{"compound": "C4H4CuIN2S", "space_group": "P-1", "method": "ML-r²SCAN+rVV10", "bulk modulus [GPa]": 15.9}
{"compound": "Ru2Ir2Co2Fe3Ta7", "space_group": "I4/mmm", "method": "ML-r2SCAN", "bulk modulus [GPa]": 242}
{"compound": "Mo12Lu7GdO48", "space_group": "P1", "method": "ML-r2SCAN", "bulk modulus [GPa]": 41.4}
{"compound": "MoNiPt2", "space_group": "P4/mmm", "method": "ML-r2SCAN", "bulk modulus [GPa]": 268}
{"compound": "Ga2AlMn3Gd3Sr3Te18", "space_group": "P2_1", "method": "ML-r²SCAN+U", "bulk modulus [GPa]": 31.0}
{"compound": "TiGeF6", "space_group": "C2/c", "method": "ML-r2SCAN", "bulk modulus [GPa]": 12.5}
{"compound": "Mn2Ba3O6", "space_group": "R-3c", "method": "ML-r²SCAN+U", "bulk modulus [GPa]": 99}
{"compound": "InTi4Ge7", "space_group": "I-4m2", "method": "ML-r2SCAN", "bulk modulus [GPa]": 115}
{"compound": "ZrNb3", "space_group": "P4/mmm", "method": "ML-r2SCAN", "bulk modulus [GPa]": 141}
{"compound": "V2TiLi3O6", "space_group": "P-1", "method": "ML-r²SCAN+U", "bulk modulus [GPa]": 129}
{"compound": "Ag3In2RbTe5", "space_group": "Cmcm", "method": "ML-r²SCAN+rVV10", "bulk modulus [GPa]": 30.8}
{"compound": "K8SiGe3P4", "space_group": "Cmcm", "method": "ML-LDA", "bulk modulus [GPa]": 23.7}